Compound; Symmetry; System; Functional; Result
triclinic SnTi3O8; P-1; at 300 kelvin; ML-r²SCAN; 90% thermal conductivity accumulation frequency 266 cm⁻¹
monoclinic Al9Tl5As14; P2_1/m; at 300 kelvin; ML-r2SCAN+rVV10; median group speed of heat-conducting phonon modes 1.43 km/s
monoclinic MgGaGeN3; Cc; neutral missing nitrogen atom (v_N); ML-r²SCAN; total magnetic moment difference (cell with one vacancy minus perfect cell) 1.005 Bohr magnetons
monoclinic Y6Bi2AsSe3; P2/m; -; ML-r2SCAN+rVV10; reflectance at a wavelength of 550 nm 29.3 %